{"compound": "Ca3AlWN5", "space_group": "#2", "method": "ML-DFT-r2SCAN", "estimated minimum direct energy gap [eV]": 2.53}
{"compound": "HoAgTeO", "space_group": "P3m1", "method": "ML-DFT-HSE06", "remark": "4f levels left out", "estimated minimum direct energy gap [eV]": 1.94}